Estimates from a network trained on simulations (not simulated directly).

## Ba7Zr(BO3)6 (R-3), Sr incorporated on the B sublattice
ML-HSE06 results
remark: further charges may be stable
transition level below conduction band (+1/0): 4.70 eV

## Mn2Ni3Ga (P-3m1)
ML-r²SCAN results
spin polarisation of current: 74 %

## defect chalcopyrite MnGa2S4
ML-r2SCAN and PBEsol+U results
electronic polarisability: 23.0 Å³ per formula unit

## Y2BiF11 (P-3m1)
ML-r²SCAN results
hole mass (along c): 9.7 m_e